## YSrCo (Cmcm)
ML-r2SCAN results
daylight transmission at 10 nm thickness: 33.6 %

## Ta11Ag6Ge3WAu3 (R3)
ML-r2SCAN results
daylight transmission at 10 nm thickness: 20.7 %

## BaZn2Ga (Cmcm)
ML-r2SCAN results
daylight transmission at 10 nm thickness: 24.4 %

## Sc2HfBi3 (I4/mmm)
ML-r2SCAN+rVV10 results
daylight transmission at 10 nm thickness: 25.3 %

## NbCuGe2 (P4/nmm)
ML-r2SCAN results
daylight transmission at 10 nm thickness: 15.7 %

## Mn2IrPN (P4/mmm)
ML-r2SCAN results
daylight transmission at 10 nm thickness: 24.1 %

## La6Mg23Te (Fm-3m)
ML-r2SCAN results
daylight transmission at 10 nm thickness: 25.5 %

## Hf10MgPtCN4 (Cmm2)
ML-r2SCAN results
daylight transmission at 10 nm thickness: 31.2 %

## CaIrZnIn (C2/m)
ML-r2SCAN results
daylight transmission at 10 nm thickness: 28.2 %

## Ca2Mg6Si3 (P-62m)
ML-r2SCAN results
daylight transmission at 10 nm thickness: 20.3 %

## Ti5Ge4 (I4/m)
ML-r2SCAN results
daylight transmission at 10 nm thickness: 25.4 %

## La2PtIn3Ge4 (P-4m2)
ML-r2SCAN results
daylight transmission at 10 nm thickness: 19.0 %